Machine-learning estimates, not calculations

L12 NbRh3(100)/triclinic Mg2V2O7(001) interface by ML-r²SCAN+rVV10 (remark: this method failed a lab check: work of separation) → W_sep 1.89 J m-2
CsCl-type HoRh(111)/tetragonal Ir3Si(110) interface by ML-r²SCAN+rVV10 → W_sep 4.43 J m-2
rhombohedral LiPb(10-11)/polar orthorhombic ZrO2(110) interface by ML-r²SCAN+rVV10 (remark: this method failed a lab check: work of separation) → W_sep 1.53 J m-2
cubic YPt3(100)/tetragonal InGaAs2(112) [zincblende (110)] interface by ML-r²SCAN+rVV10 (remark: this method failed a lab check: work of separation) → W_sep 2.92 J m-2
antifluorite Ir2P(111)/trigonal Pd3P2S8(0001) interface by ML-r²SCAN+rVV10 (remark: this method failed a lab check: work of separation) → W_sep 0.88 J m-2
Fm-3m LiF(100) on I-42d MgGeAs2(110) by ML-r²SCAN+rVV10 → W_sep 0.27 J m-2
hexagonal Cd(0001)/tetragonal NbRu(101) interface by ML-r²SCAN+rVV10 → W_sep 2.4 J m-2
interface between Pb(111) and cuprite-structured Cu2O(111) by ML-r²SCAN+rVV10 (remark: this method failed a lab check: a work of adhesion's change between two substrates) → W_sep 1.2 J m-2